formula & space group & theory & interband ε2 (1.5 eV) \\
\hline
tetragonal ScPd$_{4}$Ba$_{2}$Ge$_{3}$ & P$\bar{4}$m2, tetragonal & ML-r2SCAN meta-GGA & 17 \\